Surrogate-model predictions for real and hypothetical materials (not simulated directly):

According to ML-HSE06 with spin–orbit coupling, the In0.125Al0.875As0.6875P0.3125–GaP0.1875As0.8125 heterointerface grown on GaAs(001) (remark: this method failed a lab check) has a conduction band step from In0.125Al0.875As0.6875P0.3125 to GaAs0.8125P0.1875 of 0.04 eV.
At the ML-HSE06 level, a vacant scandium site in O4ScTa (C2/c) (remark: further charges may be stable) shows an ε(1+/0) − E_v of 1.22 eV.
At the ML-r2SCAN+rVV10 level, amorphous 78.2SiO2-14.9Ta2O5-6.9ZrO2 (mol%) (remark: a learned potential made the glass) shows a mass per unit volume of 3.79 g/cm³.
At the ML-r2SCAN+rVV10 level, Rh2ZrS5 (P-1) shows a CBM effective mass of 0.87 m0.
At the ML-r2SCAN+rVV10 level, amorphous 29B2O3-55.1ZnO-15.9In2O3 (mol%) (remark: a learned potential made the glass) shows a Young's modulus of 82 GPa.
At the ML-r2SCAN level, a (001)-oriented surface of As2PSY4 (P2/m) shows a work function of 3.62 eV.
At the ML-r2SCAN+U and HSE06 level, CuWF8 (P-1) shows a static ε_r of 5.55.
At the ML-r2SCAN+rVV10 with HSE06 band edges level, the R-3m AgScO2(0001)/Fm-3m Cs2SnCl6(111) interface shows a valence band step from Cs2SnCl6 to AgScO2 of 2.97 eV.
At the ML-HSE06 level, O9Sr8 (P2_1/m) shows an estimated E_g of 4.55 eV.
At the ML-r2SCAN+rVV10 level, the TiC(100)/monolayer GaSe contact shows an unrelaxed interfacial cleavage energy of 0.40 J/m².
According to ML-r2SCAN, MnRhIr3 (Cm) has an estimated E_g of 0.00 eV.
At the ML-r2SCAN level, amorphous W71Si21P8 alloy (remark: a learned potential made the glass) shows a formation energy of 0.16 eV per atom.
According to ML-r2SCAN, the LaRh2/CdSe(10-10) interface has a specific interface energy γ_i of -0.52 J/m².
At the ML-r2SCAN level, Co4Lu3Ni12Ti15 (P4/mmm) shows an electrical resistivity at 300 K of 63 μΩ cm.
According to ML-r2SCAN+rVV10 with HSE06 band edges, the I-42d CuBS2(101)/P4mm BaTiO3(100) interface has a valence band step from BaTiO3 to CuBS2 of 2.04 eV.
According to ML-r2SCAN+rVV10, the Cr(100)/monolayer GaSe contact has an unrelaxed interfacial cleavage energy of 4.18 J/m².
According to ML-r2SCAN+D3, amorphous Ge23Sb8Ga52S17 (remark: a learned potential made the glass) has an estimated electronic band gap ignoring tail states of 1.49 eV.
According to ML-r2SCAN+rVV10, the (0001) surface of FeHfI6 (P-31c) has a surface energy of 0.11 J/m².
According to ML-r2SCAN+rVV10, Cs3GdAs2S8 (C2/c) has a hole effective mass m_h* of 2.09 m0.
According to ML-r2SCAN, a (011)-oriented surface of Mo4Te3 (Cccm) has a surface energy of 0.14 J/m².
At the ML-HSE06 level, Al on Zn's site in NaZnP (P4/nmm) (remark: further charges may be stable) shows an ε(1+/0) − E_v of 1.80 eV.
At the ML-r2SCAN with HSE06 band edges level, gallium at the antimony position in O12S3Sb2 (P2_1/c) (remark: further charges may be stable) shows an ε(0/1−) − E_v of 3.46 eV.
At the ML-r2SCAN+rVV10 level, the fluorite-structured SrF2(110)/Na(110) interface (remark: this method failed a lab check) shows an ideal work of separation of 0.40 J/m².
At the ML-HSE06 with spin–orbit coupling level, In0.375Ga0.625As/In0.125Ga0.875Sb on GaSb(001) (remark: this method failed a lab check) shows a valence band step from In0.125Ga0.875Sb to In0.375Ga0.625As of -0.39 eV.